Approximate values from a learned model for materials that may not exist:

Hf3 P3 Sc1 Te1 [No. 2]; ML-r2SCAN; B_0 115 GPa
Sb1 Sn2 Y1 [No. 123]; ML-r2SCAN+rVV10; B_0 66 GPa
Au3Rh4Ga [R-3m]; ML-r2SCAN; B_0 201 GPa
C2 N3 O1 Zr6 [No. 12]; ML-r2SCAN; B_0 239 GPa
Cr1 Gd1 O1 S2 [No. 12]; ML-r2SCAN; B_0 117 GPa
Bi1 Nb15 Sb10 Ta3 Te31 [No. 156]; ML-r2SCAN+rVV10; B_0 87 GPa
Al8 Gd1 La1 Rh2 [No. 127]; ML-r2SCAN; B_0 101 GPa
Pt2 Pu2 Sn1 [No. 127]; ML-r2SCAN; B_0 104 GPa
TiZr4Ge3 [I4/mcm]; ML-r2SCAN; B_0 130 GPa
Hf1 Sc6 Zr2 [No. 12]; ML-r2SCAN; B_0 67 GPa
Co3 Ga2 Ta1 [No. 164]; ML-r2SCAN; B_0 205 GPa
CaMnNiP2 [P-6m2]; ML-r2SCAN; B_0 90 GPa
Ge7 Hf6 Pt7 Y1 [No. 146]; ML-r2SCAN; B_0 153 GPa
Zr9CuNi2Se12S6 [Pc]; ML-r2SCAN; B_0 51 GPa
Li6 Rb2 Sb2 Te1 [No. 166]; ML-r2SCAN+rVV10; B_0 21 GPa
Cl6 Pb1 Te2 [No. 2]; ML-r2SCAN+rVV10; B_0 16 GPa
Ca1 Sc1 Te2 [No. 123]; ML-r2SCAN; B_0 53 GPa
La12Sn3Bi4As6Se8 [Amm2]; ML-r2SCAN+rVV10; B_0 67 GPa
Ba4 Ti4 Zr3 [No. 121]; ML-r2SCAN; B_0 24 GPa
quadruple perovskite SrCu3Sn4O12; ML-r2SCAN+U; B_0 200 GPa
C1 Nb2 Zr6 [No. 14]; ML-r2SCAN; B_0 113 GPa
EuAl4In7Ga4O24 [C2/c]; ML-r2SCAN; B_0 194 GPa
Cu4 Na1 Pd4 Y1 [No. 65]; ML-r2SCAN; B_0 119 GPa
Ca2Nd4Si9Pt19 [P63/mcm]; ML-r2SCAN; B_0 166 GPa